Formula, Functional, Remark, Result
monolayer PtS2 on Ta2Se, ML-r2SCAN+rVV10 with HSE06 band edges, this method failed a lab check, electron barrier height 0.45 eV
amorphous Al46Si31Sc23 oxide, ML-DFT (r2SCAN), a learned potential made the glass, energy of formation -3.18 eV/atom